Estimated by a model fitted to DFT

formula & theory & remark & work of separation [J/m²] \\
\hline
FePt(100)/Ru(0001) & surrogate r2SCAN+rVV10 & - & 4.55 \\
PaAs$_{2}$(001)/CeO$_{2}$(111) & surrogate r2SCAN+rVV10 & this method failed a lab check: work of separation & 1.49 \\
Ir(111) on a WC-terminated ζ-Fe2N-structured W$_{2}$C(110) substrate & surrogate r2SCAN+rVV10 & this method has passed no lab check, and failed one on pairs that react & 4.61 \\
TlInS$_{2}$(10-12)/Na$_{2}$S(111) & surrogate r2SCAN+rVV10 & - & 0.35 \\
Zr$_{2}$Si(101)/KCl(100) & surrogate r2SCAN+rVV10 & this method failed a lab check: work of separation & 0.67 \\
Cu$_{2}$GeS$_{3}$(010)/TaRuSb(110) & surrogate r2SCAN+rVV10 & - & 2.01 \\
TiRu(100)/RbIO$_{3}$(11-20) & surrogate r2SCAN+rVV10 & this method failed a lab check: work of separation & 4.93 \\
Cu(111)/Na$_{2}$PtO$_{2}$(001) & surrogate r2SCAN+rVV10 & this method failed a lab check: work of separation & 0.79 \\
Be(0001) on an ilmenite-structured MgTiO$_{3}$(0001) substrate & surrogate r2SCAN+rVV10 & this method failed a lab check: a work of adhesion's change between two substrates & 0.59 \\
ScPd$_{3}$(111)/SrHg(100) & surrogate r2SCAN+rVV10 & - & 2.22 \\
P4/nmm ZrSiS(001) on I-42d SiO2(110) & surrogate r2SCAN+rVV10 & this method failed a lab check: work of separation & 1.38 \\
TaN(10-11) (P-6m2)/SrTl(111) & surrogate r2SCAN+rVV10 & - & 2.29 \\
R-3m B13C2(0001) on Pbcm PbO(100) & surrogate r2SCAN+rVV10 & this method failed a lab check: work of separation & 0.9 \\
TiIr$_{3}$(100)/RbCl(100) & surrogate r2SCAN+rVV10 & this method failed a lab check: work of separation & 0.46 \\
LaMg(100)/FeCo(110) & surrogate r2SCAN+rVV10 & - & 3 \\
YAg(110)/NbSe$_{3}$(10-1) & surrogate r2SCAN+rVV10 & - & 2.19 \\
P63mc InN(11-20) on Pm-3m BaSnO3(110) & surrogate r2SCAN+rVV10 & - & 1.53 \\
TaTe$_{4}$(100)/Ta$_{2}$B(101) & surrogate r2SCAN+rVV10 & - & 2.24 \\
Ta$_{2}$Te$_{3}$(20-1)/TaSb$_{2}$(001) & surrogate r2SCAN+rVV10 & - & 1.21 \\
HoHg(100)/Hf$_{3}$Te$_{2}$(001) & surrogate r2SCAN+rVV10 & - & 1.7 \\
Mo$_{5}$Si$_{3}$(110)/Pd(110) & surrogate r2SCAN+rVV10 & - & 4.89 \\
P4/mmm MnPt(001) on Fm-3m CaS(100) & surrogate r2SCAN+rVV10 & this method failed a lab check: work of separation & 1.21 \\
Mn$_{5}$Ge$_{3}$(10-10)/CoGa(110) & surrogate r2SCAN+rVV10 & - & 2.93 \\
Zn(0001)/TiW(100) [bcc (100)] & surrogate r2SCAN+rVV10 & - & 3.03 \\